Estimated by a model fitted to DFT

[surrogate HSE06] polar orthorhombic HfO2, Na_Hf-P_Hf pair: binding energy (positive if they attract) (between neutral defects) = 4.79 eV
[ML-HSE06] 4H-SiC (P63mc), first-neighbour pair formed by Pt on the Si sublattice and Pt on the C sublattice: fixed-charge binding energy (q = +3) = 1.86 eV